According to ML-HSE06 + SOC, InAs/In0.75Al0.25As0.625P0.375 on InP(110) (remark: this method failed a lab check) has a hole barrier from the first layer into the second of 0.44 eV.

At the ML-HSE06 + SOC level, In0.75Ga0.25As/Al0.875Ga0.125As on Cd0.4375Mg0.5625S(110) (remark: this method failed a lab check) shows a hole barrier from the first layer into the second of 0.65 eV.

According to ML-HSE06 + SOC, the interface of Si0.8125Ge0.1875 with Si0.4375Ge0.5625 on a (110) Ge substrate (remark: this method failed a lab check) has a hole barrier from the first layer into the second of -0.19 eV.

At the ML-HSE06 + SOC level, the interface of Al0.375Ga0.625As with CdSe on a (001) GaSb substrate (remark: this method failed a lab check) shows a hole barrier from the first layer into the second of 0.92 eV.

At the ML-HSE06 + SOC level, the interface of Hg0.5Mg0.5Se with ZnTe on a (001) MgS0.3125Te0.6875 substrate (remark: this method failed a lab check) shows a hole barrier from the first layer into the second of -0.74 eV.

At the ML-HSE06 + SOC level, the interface of In0.1875Ga0.8125As0.5625P0.4375 with In0.375Al0.625P on a (001) InP substrate (remark: this method failed a lab check) shows a hole barrier from the first layer into the second of 0.56 eV.

According to ML-HSE06 + SOC, the interface of InSb with AlP on a (001) GaAs substrate (remark: this method failed a lab check) has a hole barrier from the first layer into the second of 2.21 eV.

At the ML-HSE06 + SOC level, In0.375Ga0.625As0.125Sb0.875/AlAs0.25Sb0.75 on GaSb(001) (remark: this method failed a lab check) shows a hole barrier from the first layer into the second of 0.57 eV.